Neural-network predictions for real and hypothetical materials

ML-DFT (r2SCAN) predicts that RhRu7Al6 (P3m1) has a G-modulus of 122 GPa. ML-DFT (r2SCAN) predicts that Hf2C (P42/mnm) has a ρ(300 K) of 24.5 μΩ·cm. ML-r2SCAN+rVV10 with HSE06 band edges gives a MgF$_{2}$(100) [P4$_{2}$/mnm]/MgPdF$_{6}$(01$\bar{1}$2) [R$\bar{3}$] junction a VBO (MgF$_{2}$ − MgPdF$_{6}$) of -0.54 eV. ML-DFT (r2SCAN) predicts that the (201) ZrRu$_{2}$As$_{4}$O$_{11}$ surface (C2, #5) has a surface energy of 0.69 J/m^2. ML-r2SCAN+rVV10 predicts that a neutral indium vacancy in CdInSbS (R3m, #160) (in the indium-rich limit) has an energy of formation of 2.37 eV. ML-DFT (r2SCAN) predicts that a-Si–Al–Y–O (27.9 at.% Si, 4.8 at.% Al, 1.7 at.% Y and 65.6 at.% O) (remark: a learned potential made the glass) has an energy of formation (E$_{form}$) of -2.97 eV/atom. ML-DFT (r2SCAN) gives Ba$_{8}$SrMg$_{3}$P$_{8}$ (Pnc2, #30) a clamped-ion permittivity ε$_{∞}$ computed with the r2SCAN functional of 7.58. ML-r2SCAN with HSE06's shift predicts that a-ZrTeSe (atomic ratio Zr:Te:Se = 24:46:30) (remark: a learned potential made the glass; this method failed a lab check) has an estimated optical band gap (Tauc) of 1.09 eV.